Learned estimates of DFT results for possibly hypothetical materials (not first-principles results)

| crystal | symmetry | functional | theoretical maximum power conversion efficiency of a 0.5 μm thick solar cell from direct absorption [%] |
|---|---|---|---|
| orthorhombic Na$_{3}$PoF | Imm2, No. 44 | ML-r2SCAN shifted to the HSE06 gap with spin–orbit coupling | 21 |